Estimates only: a machine-learned model predicted what each named method would give, and no value below is a calculation or measurement. Some random noise has been added.

Our ML-estimated HSE06 estimate of the total binding energy for the InSb3V complex in germanium (remark: all defects neutral) is about 5.56 eV.
Note that the ML-estimated HSE06 neutral-pair binding energy (positive when the pair is more stable than its separate neutral parts) for a complex of Au at an interstitial site and an interstitial Fe atom at nearest-neighbour separation in wurtzite AlN is 2.7 eV.
In the case of Sn occupying one Si site where Al meets SiGe(110) (remark: an idealized interface), the interface segregation energy (referenced to the dopant inside the semiconductor, negative if the best interface site attracts it) from ML-estimated r2SCAN is about -0.2 eV.
The short answer is that the ML-estimated HSE06 neutral-pair binding energy (positive when the pair is more stable than its separate neutral parts) for the nearest-neighbour configuration of the N interstitial and W on the Si sublattice in Si2N2O (Cmc21) is 3.4 eV.
The ML-estimated HSE06 data give the pairwise binding energy for the Ba_Zn substitutional defect paired with Ge on the Zn sublattice at nearest-neighbour distance in zinc-blende ZnSe (remark: all defects neutral) as 0.9 eV.
For the work of separation after relaxation for Ir(111) bonded to B-ended aluminium diboride-type TiB2(0001) with 1.1e15 S atoms per square centimetre in between (remark: not checked against measurements), the ML-estimated r2SCAN value is about 0.6 J/m².
The ML-estimated r2SCAN+rVV10 functional places the impurity-modified work of separation for the Pt(111)/spinel-type MgGa2O4(001) junction incorporating a sheet density of 1.0e15 F atoms per cm² (remark: this method failed a lab check: a work of adhesion's change between two substrates) at 0.94 J/m2.
What does ML-estimated HSE06 give for the defect-pair binding energy of the 1NN complex of the Fe interstitial with the Nb_Ge substitutional defect in SiGe (remark: all defects neutral)? 1.8 eV.
Note that the ML-estimated HSE06 pairwise binding energy for bixbyite In2O3 with the O vacancy sitting right next to one Ca atom in place of a host In atom (remark: all defects neutral) is about 2.9 eV.
The value we adopt for the ML-estimated r2SCAN work of separation (relaxed separated slabs minus the joined interface, per unit area, with the impurity on its preferred side) of Al(001) bonded to β-gallia-type Ga2O3(010) with P at 2/3 monolayer coverage in between (remark: not checked against measurements) is 1.3 J/m2.
The ML-estimated HSE06 neutral-pair binding energy for vanadium on a host lattice site next to substitutional Ru on the Si site in Si is 2.6 eV.
If you need the binding energy (neutral pair relative to its separate neutral parts, positive if bound) for wurtzite ZnO with the O interstitial sitting right next to Cd substituting for Zn, ML-estimated HSE06 gives 0.79 eV.
